Surrogate-model predictions

| Formula | Functional | Remark | Work of separation [J/m²] |
|---|---|---|---|
| Ni(111) on scheelite-structured CaWO4(001) | estimated r2SCAN+rVV10 | this method failed a lab check: a work of adhesion's change between two substrates | 0.92 |